compound; symmetry; functional; interband ε2 (3 eV)
NiSnSb; Pmn2_1; ML-DFT-r2SCAN; 19.5
Sr2Pd3Cu; P63/mmc; ML-DFT-r2SCAN; 10.9
Ti4Zn8C3N3; P6_3/m; ML-DFT-r2SCAN; 14.0
Pd8Au2S; Imm2; ML-DFT-r2SCAN; 11.7
LaCuZn11; C2/m; ML-DFT-r2SCAN; 13.1
BaSrMn2Au3; Pm-3m; ML-r2SCAN+rVV10; 7.17
Ag6TeO2; C2/m; ML-r2SCAN+rVV10; 7.68
Ni2CoSi; P4/mmm; ML-DFT-r2SCAN; 12.9
Yb15Cr3FeRu2Pb9; P-4m2; ML-DFT-r2SCAN; 11.6
Ba8Sr2In6Ag3Pd; P4/mmm; ML-DFT-r2SCAN; 7.30
Lu3Fe4As4F2; I4/mmm; ML-DFT-r2SCAN; 10.2
YTi2Al5Fe18Sn2; Amm2; ML-DFT-r2SCAN; 14.5
MgNb2Fe3Ni3B6; I-4m2; ML-DFT-r2SCAN; 15.4
NiRh4In5; P4/mmm; ML-DFT-r2SCAN; 9.5
Mg3Cu2Sn4; C2/m; ML-DFT-r2SCAN; 17.0
La3Ce3Te2Pt6Rh2; P4/mmm; ML-DFT-r2SCAN; 14.7
ZrS; Fm-3m; ML-DFT-r2SCAN; 2.85
Ti2PdAu2; Cmcm; ML-DFT-r2SCAN; 14.9
KPd5Ag7; Imm2; ML-DFT-r2SCAN; 9.2
CaPd2Co; R-3m; ML-DFT-r2SCAN; 10.2
AlFe6Co8Re; P4mm; ML-DFT-r2SCAN; 19.9
Ba4Al7Ag4W2; P-3m1; ML-DFT-r2SCAN; 11.7
V3SiN; Cmcm; ML-DFT-r2SCAN; 13.6
SmGeCd; P-62m; ML-DFT-r2SCAN; 20.1
Ba4SrIn2; R-3m; ML-DFT-r2SCAN; 6.77
YHf12ScTe16; Fm-3m; ML-DFT-r2SCAN; 8.1
ZrNb2Te6; C2/m; ML-DFT-r2SCAN; 9.0
Sc4B; R-3m; ML-DFT-r2SCAN; 10.3
CoIr2InC; P4/mmm; ML-DFT-r2SCAN; 12.7
Y2TaS5; C2/m; ML-r2SCAN+rVV10; 4.41
SmYTl; P-62m; ML-DFT-r2SCAN; 10.4
CeHoGa2Pd; C2/m; ML-DFT-r2SCAN; 9.4